# Predictions of a model fitted to DFT for real and hypothetical materials (not first-principles results)

formula, functional, remark, work of separation [J/m²]
Au(111)/Ti-terminated Ti₂SnC(0001) (211 MAX structure) interface, ML-r²SCAN+rVV10, this method failed a lab check, 4.3
Ga(010)/NiSi₂(111) (fluorite structure) interface, ML-r²SCAN+rVV10, this method failed a lab check, 1.9
Bi(0001)/LiCl(001) (rock salt structure) interface, ML-r²SCAN+rVV10, this method failed a lab check, 0.2
Cu₃Au(111)/S-terminated Ti₂SC(0001) (211 MAX structure) interface, ML-r²SCAN+rVV10, this method failed a lab check, 1.7